amorphous Al57Y27Zr16 oxide by ML-r²SCAN+rVV10 (remark: a learned potential made the glass) → ρ 4.20 g/cc
Ag2 Be1 Ge1 S4 [I-42m], (001) facet, from the bulk band edges by ML-r²SCAN → ionization potential 4.72 eV
Ga0.5625Al0.4375As/Hg0.125Mg0.875S0.625Te0.375 heterojunction on a (001) InP substrate by ML-HSE06 with spin–orbit coupling (remark: this method failed a lab check) → valence band offset E_v(Al0.4375Ga0.5625As) − E_v(Hg0.125Mg0.875S0.625Te0.375) 0.75 eV
amorphous Si-Se-As (34 at.% Se and 20 at.% As, balance Si) by ML-r²SCAN+rVV10 (remark: a learned potential made the glass) → Young's modulus 36.5 GPa
In1 Ta1 Zn2 [P4/mmm] by ML-r²SCAN+rVV10 → compression modulus 135 GPa
Mo12 S10 Te6 Tl1 [R-3] by ML-r²SCAN → modulus of rigidity 17.2 GPa
MnInAlS4 [I-4] by ML-r²SCAN+rVV10 (remark: without LO-TO splitting) → highest Γ-point phonon frequency 432 cm⁻¹
TiB2 on AlSb(110) by ML-r²SCAN → specific interfacial energy 2.03 J/m^2
MgGa2 deposited on c-BN (001) by ML-r²SCAN with HSE06 band edges (remark: this method failed a lab check) → electron Schottky barrier 3.03 eV
Al0.875In0.125N/Ga0.3125Al0.6875N heterojunction on a (10−10) Al0.0625Ga0.9375N substrate by ML-HSE06 with spin–orbit coupling (remark: this method failed a lab check) → valence band offset E_v(In0.125Al0.875N) − E_v(Al0.6875Ga0.3125N) -0.06 eV
amorphous SiMgBON (29.5 at.% Si, 10.4 at.% Mg, 3.5 at.% B, 20.4 at.% O and 36.2 at.% N) by ML-r²SCAN+rVV10 (remark: a learned potential made the glass) → ρ 2.83 g/cc
amorphous Si48Zr40La12 oxide by ML-r²SCAN with HSE06's shift (remark: a learned potential made the glass; this method failed a lab check) → estimated optical band gap (Tauc) 5.68 eV
amorphous Ge-P-Se-Mg (26 at.% P, 15 at.% Se and 10 at.% Mg, balance Ge) by ML-r²SCAN+rVV10 (remark: a learned potential made the glass) → ρ 4.30 g/cc
Al1 Bi1 O3 [Pcca], vacancy on the O sublattice (V_O) by ML-r²SCAN with HSE06 band edges (remark: further charges may be stable) → transition level ε(0/-) measured from the VBM 3.51 eV
Sr2Sn2V4WMoO22 [P1] by ML-r²SCAN → estimated bandgap 2.99 eV
Ag1 Sm1 Te2 [Pnma], vacancy on the Te sublattice (V_Te) by ML-r²SCAN+rVV10 with HSE06 band edges (remark: further charges may be stable; 4f levels left out) → transition level ε(+/0) measured from the VBM 0.64 eV
Au5 Cu6 Ga15 Zr6 [I-43m] by ML-r²SCAN → plasma frequency 2.38 eV
In0.0625Al0.125Ga0.8125N/Al0.875Ga0.125N on In0.1875Ga0.8125N(10−10) by ML-HSE06 with spin–orbit coupling (remark: this method failed a lab check) → conduction band offset E_c(Al0.875Ga0.125N) − E_c(In0.0625Al0.125Ga0.8125N) 0.90 eV
Ba3Sn2Al3 [P63/mmc], (10-10) surface by ML-r²SCAN → workfunction 2.38 eV
Cd0.8125Zn0.1875Se/Ga0.125In0.875As heterojunction on a (001) InP substrate by ML-HSE06 with spin–orbit coupling (remark: this method failed a lab check) → conduction band offset E_c(In0.875Ga0.125As) − E_c(Zn0.1875Cd0.8125Se) -0.23 eV
amorphous titanium barium oxide (Ba/(Ti+Ba) = 0.43) by ML-r²SCAN+rVV10 (remark: a learned potential made the glass) → Young's modulus 64 GPa
Ho1 Mn1 P1 S1 [P21/c], neutral vacancy on the Mn sublattice (V_Mn), Mn-rich conditions by ML-r²SCAN+rVV10 → E_form 1.66 eV
Cd2 Hg1 O3 [R-3m], Cu at the Hg position (Cu_Hg) by an ML model of the study of a defect (r²SCAN, against HSE06's band edges, with one trapped carrier's self-interaction removed) (remark: further charges may be stable) → defect formation energy at mid-gap under the most favorable growth conditions 0.93 eV
Fm-3m Cu(110) on P2/c ScNbO4(110) by ML-r²SCAN+rVV10 (remark: this method failed a lab check) → work of interfacial separation 1.08 J/m^2
Ge6 La4 Ni7 Sc5 Zn5 [Im-3m] by ML-r²SCAN → mean linear CTE at 300 K 13.2 10⁻⁶/K
In0.3125Ga0.6875As0.6875P0.3125/AlAs on In0.1875Al0.8125As(001) by ML-HSE06 with spin–orbit coupling (remark: this method failed a lab check) → conduction band offset E_c(AlAs) − E_c(In0.3125Ga0.6875As0.6875P0.3125) 0.30 eV
KPdGaF6 [C2] by ML-HSE06 → estimated bandgap 4.14 eV
Ac2 C1 O1 [I41/amd], (112) facet by ML-r²SCAN → surface energy 0.65 J/m^2
P6422 TaSi2 (10-10)/P63/m LaBr3 (10-11) interface by ML-r²SCAN+rVV10 (remark: this method failed a lab check) → work of interfacial separation 0.81 J/m^2
F6 Ni1 Sr2 [P42/mnm] by ML-r²SCAN+U+rVV10 → effective mass of electrons 29 m0
AgV2BO6 [C2/c], Ag and V on each other's sites, charge: 0 by ML-r²SCAN → formation energy of a close antisite pair 2.52 eV
Al1 Mo2 Ti1 [Ama2] by ML-r²SCAN → formation enthalpy -0.24 eV atom⁻¹